Ba1 Bi1 Rb1 Se3 (Cc, No. 9), T/K = 300 / ML-r2SCAN+rVV10 / phonon frequency below which 90% of the heat is carried: 86 cm⁻¹
SrLa3Zn2PbF17 (I-4), at 300 K / ML-DFT (r2SCAN) / phonon frequency below which 90% of the heat is carried: 174 cm⁻¹
Sr2Cd2AsPH2 (P63mc), at 300 K / ML-DFT (r2SCAN) / phonon frequency below which 90% of the heat is carried: 101 cm⁻¹
F18 Ni7 Sr2 (P-1, No. 2), T/K = 300 / ML-r2SCAN+U / phonon frequency below which 90% of the heat is carried: 173 cm⁻¹
Cd1 Mg1 S2 (Pna2_1, No. 33), T/K = 300 / ML-DFT (r2SCAN) / phonon frequency below which 90% of the heat is carried: 90 cm⁻¹
Be1 Cd4 S5 (I-4, No. 82), T/K = 300 / ML-r2SCAN+rVV10 / phonon frequency below which 90% of the heat is carried: 65.7 cm⁻¹
Bi1 Rh1 S1 (P2_13, No. 198), T/K = 300 / ML-DFT (r2SCAN) / phonon frequency below which 90% of the heat is carried: 84 cm⁻¹
S1 Se1 Sn2 (P2_1/m, No. 11), T/K = 300 / ML-r2SCAN+rVV10 / phonon frequency below which 90% of the heat is carried: 107 cm⁻¹
B1 Cu1 Mg14 S16 (Cm, No. 8), T/K = 300 / ML-r2SCAN+rVV10 / phonon frequency below which 90% of the heat is carried: 138 cm⁻¹
O6 Sr4 Ti1 (R-3c, No. 167), T/K = 300 / ML-r2SCAN+U / phonon frequency below which 90% of the heat is carried: 204 cm⁻¹
In7Sb7Se13S8 (R-3), at 300 K / ML-r2SCAN+rVV10 / phonon frequency below which 90% of the heat is carried: 70.4 cm⁻¹
O5 Sr1 Ti2 (Pnma, No. 62), T/K = 300 / ML-DFT (r2SCAN) / phonon frequency below which 90% of the heat is carried: 310 cm⁻¹
Cu1 La1 S3 Zn1 (P2_1/m, No. 11), T/K = 300 / ML-DFT (r2SCAN) / phonon frequency below which 90% of the heat is carried: 99 cm⁻¹
Cd1 O4 S1 (Pmn2_1, No. 31), T/K = 300 / ML-DFT (r2SCAN) / phonon frequency below which 90% of the heat is carried: 176 cm⁻¹
Au1 N5 (P2_1/m, No. 11), T/K = 300 / ML-DFT (r2SCAN) / phonon frequency below which 90% of the heat is carried: 191 cm⁻¹
Ge2 O3 Zn1 (Pnma, No. 62), T/K = 300 / ML-DFT (r2SCAN) / phonon frequency below which 90% of the heat is carried: 159 cm⁻¹